| crystal | symmetry | system | functional | remark | result |
|---|---|---|---|---|---|
| orthorhombic RbAsSe₂ | Pbca | antisite As on the Se sublattice | ML-DD-RSH-CAM | further charges may be stable | donor level (+/0) above Ev 0.7 eV |
| CoGa₃/Si(111) metal-semiconductor junction, with interfacial Te | - | - | ML-r2SCAN meta-GGA | - | specific interface energy γi 0.8 J m⁻² |